Ga3Al2La3 (space group C2/m) by ML-r2SCAN meta-GGA -> unscreened Drude plasma energy 2.60 eV
Cs2TeO4 (space group Pbcn), at 300 K by ML-r2SCAN meta-GGA -> median group velocity of heat-carrying phonons 1.36 km s⁻¹
CsNaTiO3 (space group C2/c) by ML-r2SCAN meta-GGA -> dimensionless Fröhlich hole–phonon coupling constant 6.6
Pt5Ir6Co6Hf3La3 (space group I4/mmm) by ML-r2SCAN meta-GGA -> stiffness coefficient c66 87.1 GPa
Zr2Ti (space group P63/mmc) by ML-r2SCAN meta-GGA -> θD 333 K
CsCaF3 (caesium calcium fluoride) (space group Pm-3m) by ML-r2SCAN meta-GGA -> combined IR intensity of all vibrational modes 1162 km/mol
Pt4MoSn3Zn5V4 (space group Pmmm) by ML-r2SCAN meta-GGA -> ωp,max 2.97 eV
Li2In2GeS6 (space group Fdd2), at 300 K by ML-r2SCAN meta-GGA -> phononic thermal diffusivity 0.54 mm²/s
Ca2In3ZnSi4 (space group P-4m2) by ML-r2SCAN meta-GGA -> Pugh's ductility index (B/G) 4.51
C5H8N4AuSe (space group P21/c) by ML-r2SCAN + SOC -> r2SCAN band gap with spin-orbit coupling 3.35 eV
Al2O3 (space group C2/m), interstitial I by ML-r2SCAN, against HSE06's band edges -> deepest defect level measured from the nearest band edge 2.27 eV
KCdAg3C6N6 (space group P312) by ML-r2SCAN meta-GGA -> predicted minimum direct band gap with spin-orbit coupling 2.79 eV